Approximate values from a learned model for known or invented materials (not calculations)

ML-r2SCAN with HSE06's shift predicts that a-Ge₃₆Sb₁₂Te₅₂ (remark: a learned potential made the glass; this method failed a lab check) has a predicted Tauc gap of 0.43 eV. ML-r2SCAN with HSE06's shift predicts that amorphous Si16Fe15Al69 (remark: a learned potential made the glass; this method failed a lab check) has a predicted Tauc gap of 2.37 eV. ML-r2SCAN with HSE06's shift predicts that a-Te₀.₆In₀.₄ (remark: a learned potential made the glass; this method failed a lab check) has a predicted Tauc gap of 0.90 eV. ML-r2SCAN with HSE06's shift predicts that a-Ge₄₁In₁₀Te₄₉ (remark: a learned potential made the glass; this method failed a lab check) has a predicted Tauc gap of 0.35 eV. ML-r2SCAN with HSE06's shift predicts that a-As₂₅Ge₂₁Se₄₀Si₁₄ (remark: a learned potential made the glass; this method failed a lab check) has a predicted Tauc gap of 1.21 eV. ML-r2SCAN with HSE06's shift gives a-Hf₀.₃₉Si₀.₃₁B₀.₃O₁.₈₅ (remark: a learned potential made the glass; this method failed a lab check) a predicted Tauc gap of 6.05 eV. ML-r2SCAN with HSE06's shift predicts that amorphous Al54La46 oxynitride with 62% N (remark: a learned potential made the glass; this method failed a lab check) has a predicted Tauc gap of 3.29 eV. ML-r2SCAN with HSE06's shift predicts that amorphous Al80Hf20 oxynitride with 6% N (remark: a learned potential made the glass; this method failed a lab check) has a predicted Tauc gap of 5.33 eV. ML-r2SCAN with HSE06's shift predicts that a-Si₀.₃₇Hf₀.₃₄La₀.₁₅Sc₀.₁₄O₁.₈₅₅ (remark: a learned potential made the glass; this method failed a lab check) has a predicted Tauc gap of 5.97 eV. ML-r2SCAN with HSE06's shift gives a-As₁₃In₅Se₄₃Te₃₉ (remark: a learned potential made the glass; this method failed a lab check) a predicted Tauc gap of 0.82 eV. ML-r2SCAN with HSE06's shift predicts that amorphous Si52B35Sc13 oxide (remark: a learned potential made the glass; this method failed a lab check) has a predicted Tauc gap of 6.52 eV. ML-r2SCAN with HSE06's shift gives a-Ge₂₇Se₄₉Te₂₄ (remark: a learned potential made the glass; this method failed a lab check) a predicted Tauc gap of 1.17 eV.